Estimated by a model fitted to DFT

* wurtzite gallium(III) nitride in P6₃mc, Kᵢ–Hf(Ga): ML-estimated HSE complex binding energy (neutral defects, positive means attraction) -0.35 eV
* beta-Si3N4 in P63/m, Se on N's site next to Ti on Si's site: estimated HSE complex binding energy (neutral defects, positive means attraction) 2.46 eV
* MgO in Fm-3m, Hf on Mg's site next to Ni on Mg's site: estimated HSE complex binding energy ((Hf(Mg)-Ni(Mg))[+] formed from Hf(Mg)[2+] + Ni(Mg)[-], positive means attraction) 1.05 eV
* cubic diamond (carbon), Mnᵢ–Mg(C): surrogate HSE complex binding energy ((Mg(C)-Mnᵢ)[-] formed from Mg(C)[2-] + Mnᵢ[+], positive means attraction) 4.02 eV
* diamond-cubic germanium in Fd-3m, Cu(Ge)–C(Ge): ML-HSE complex binding energy (Fermi level in the middle of the gap, positive means attraction) 0.36 eV
* alpha-quartz silicon dioxide in P3₂21, V(Si)–B(Si): surrogate HSE complex binding energy ((B(Si)-V(Si))[-] formed from B(Si)[-] + V(Si)[0], positive means attraction) 0.84 eV
* tetragonal STO, Mg(Ti)–Al(Ti): estimated HSE complex binding energy ((Al(Ti)-Mg(Ti))[0] formed from Al(Ti)[0] + Mg(Ti)[0], positive means attraction) 0.54 eV
* θ-Al2O3 in C2/m, Sn on Al's site next to a vacancy of Al: ML-HSE complex binding energy ((Sn(Al)-V(Al))[0] formed from Sn(Al)[+] + V(Al)[-], positive means attraction) 0.67 eV
* ferroelectric orthorhombic hafnia, pair made of the vanadium interstitial and an yttrium substitutional on hafnium: ML-HSE complex binding energy (neutral defects, positive means attraction) 4.04 eV
* rhombohedral LaAlO3 in R-3c, C on Al's site next to Re on La's site: surrogate HSE complex binding energy ((C(Al)-Re(La))[2-] formed from C(Al)[-] + Re(La)[-], positive means attraction) 1.46 eV
* A-type lanthana, Crᵢ–Y(La): ML-estimated HSE complex binding energy ((Y(La)-Crᵢ)[3+] formed from Y(La)[0] + Crᵢ[3+], positive means attraction) 0.38 eV
* hafnon (hafnium orthosilicate), V(Si)–Y(Hf): ML-estimated HSE complex binding energy (neutral defects, positive means attraction) 1.02 eV